# Properties predicted by machine learning for real and hypothetical materials

Calculations on Na8Tl2Ag2Se3S5 [P2/m] with ML-DFT (r2SCAN) yield an E_bind of the hole polaron of 60 meV.
With ML-DFT (r2SCAN), we obtain for Ag2HfTeO6 [R-3] an E_bind of the hole polaron of 278 meV.
With ML-r2SCAN+rVV10 and r2SCAN, we obtain for BaSrBeAsP [Cmc21] an E_bind of the hole polaron of 29 meV.
With ML-r2SCAN+rVV10 and r2SCAN, we obtain for sodium copper antimonide (Na5CuSb2) [R-3m] an E_bind of the hole polaron of 25.3 meV.
With ML-r2SCAN+rVV10 and r2SCAN, we obtain for mercury telluride (HgTe2) [I4/mcm] an E_bind of the hole polaron of 4.8 meV.
Calculations on Cu4MgZnSn2S8 [P-42m] with ML-DFT (r2SCAN) yield an E_bind of the hole polaron of 16.8 meV.
With ML-r2SCAN+rVV10 and r2SCAN, we obtain for K2BeSiS4 [Cmmm] an E_bind of the hole polaron of 112 meV.
With ML-r2SCAN+rVV10 and r2SCAN, we obtain for CaSc2Te4 [Pnma] an E_bind of the hole polaron of 21.0 meV.